Surrogate-model predictions

ML-predicted HSE gives a tin–antimony defect pair (SnIn–SbIn) in zinc-blende InP a binding energy (positive if they attract) (Sb_In(+1) + Sn_In(+1) → Sb_In–Sn_In(+2)) of -0.27 eV.